MgZnGa5Cu (space group No. 99); ML-r2SCAN; reflectance at the dip minimum 76.4 %
Y2Au3Tl4Sn (space group P-4m2); ML-r2SCAN; reflectance at the dip minimum 57.5 %
CsKCo2Ge4 (space group Cmcm); ML-r2SCAN; reflectance at the dip minimum 36.3 %
Cu2AgAl3 (space group No. 123); ML-r2SCAN; reflectance at the dip minimum 68.7 %
ZrNbSn (space group P63/mmc); ML-r2SCAN; reflectance at the dip minimum 47.7 %
Ni5Sn (space group Cmmm); ML-r2SCAN; reflectance at the dip minimum 50.7 %
Sc2WC3 (space group No. 55); ML-r2SCAN; reflectance at the dip minimum 37.4 %
Ti2OGa3 (space group No. 44); ML-r2SCAN; reflectance at the dip minimum 47.1 %
Y2Pt6Sn (space group No. 164); ML-r2SCAN; reflectance at the dip minimum 52.6 %
Y2Nb3Co2SiPt3 (space group No. 129); ML-r2SCAN; reflectance at the dip minimum 47.9 %
CaIr4In6 (space group No. 121); ML-r2SCAN; reflectance at the dip minimum 37.4 %
BaCu5HgP2 (space group No. 162); ML-r2SCAN; reflectance at the dip minimum 36.0 %
Sr2Zn3Sn (space group Fmmm); ML-r2SCAN; reflectance at the dip minimum 32.7 %
BaSrSi2P2 (space group No. 111); ML-r2SCAN; reflectance at the dip minimum 27.3 %
ordered In10.5Ga2.5Ag7 (space group No. 157); ML-r2SCAN; reflectance at the dip minimum 78.1 %
Zr2Zn2RhGa (space group No. 9); ML-r2SCAN; reflectance at the dip minimum 45.8 %
ZnNiRhSi (space group No. 216); ML-r2SCAN; reflectance at the dip minimum 35.7 %
AsVSe2 (space group No. 164); ML-r²SCAN+rVV10; reflectance at the dip minimum 41.3 %
Ca3Cu3Al8 (space group No. 71); ML-r2SCAN; reflectance at the dip minimum 56.9 %
CaScAl4 (space group R-3m); ML-r2SCAN; reflectance at the dip minimum 55.4 %
V2WRe (space group Fm-3m); ML-r2SCAN; reflectance at the dip minimum 53.7 %
Nb2Ni4Cu3 (space group No. 164); ML-r2SCAN; reflectance at the dip minimum 54.1 %
Y2TaCrSe3 (space group No. 166); ML-r²SCAN+rVV10; reflectance at the dip minimum 30.5 %
MnRh3Pt (space group No. 11); ML-r2SCAN; reflectance at the dip minimum 65.9 %